crystal; space group; theory; remark; maximum zone-center phonon frequency (no LO-TO splitting) [1/cm]
KYO2; R-3m; ML-DFT-HSE06; without LO-TO splitting; 494
CrNaSeS; R3m; ML-DFT-r2SCAN; without LO-TO splitting; 318
IrCoO3; R-3; ML-DFT-r2SCAN; without LO-TO splitting; 641
Fr2ThO3; C2/m; ML-r2SCAN+U; without LO-TO splitting; 507
GeSnS4; I-4; ML-r2SCANh; without LO-TO splitting; 407
ZrHf2O6; P42/mnm; ML-DFT-HSE06; without LO-TO splitting; 815
PdTe3O9; P-1; ML-DFT-r2SCAN; without LO-TO splitting; 778
Sn2Zn3Sr; Pmc21; ML-DFT-r2SCAN; without LO-TO splitting; 196
TiMn3Sr4O12; P1; ML-r2SCAN+U; without LO-TO splitting; 815
MgCl2; R-3m; ML-r2SCAN+U+rVV10; without LO-TO splitting; 345
La4N2Te3; Pnma; ML-r2SCAN+rVV10; without LO-TO splitting; 551
PrSbO4; P21/c; ML-DFT-r2SCAN; without LO-TO splitting; 760
Mn2CaN6; C2/m; ML-r2SCAN+U; without LO-TO splitting; 1783
AgBa2O2F; R-3m; ML-DFT-r2SCAN; without LO-TO splitting; 547
Cd2Mg2Te3S; C2; ML-r2SCAN+rVV10; without LO-TO splitting; 319
Cr3MnO10; P21/c; ML-r2SCANh; without LO-TO splitting; 1067
Ca3Hf3Cu2O10; Immm; ML-r2SCANh; without LO-TO splitting; 789
Be2Ge2AsP3; C2; ML-DFT-r2SCAN; without LO-TO splitting; 581
K3SF; R3; ML-DFT-r2SCAN; without LO-TO splitting; 247
Ta4Mg7La3O19; Cm; ML-DFT-r2SCAN; without LO-TO splitting; 757
TiHgCu2Te4; P-42m; ML-DFT-r2SCAN; without LO-TO splitting; 282
F2SbP; I-42d; ML-r2SCAN+rVV10; without LO-TO splitting; 596
Bi2O2(SO3); Aem2; ML-DFT-r2SCAN; without LO-TO splitting; 1055
TmIrO3; Pnma; ML-r2SCAN+U; without LO-TO splitting; 659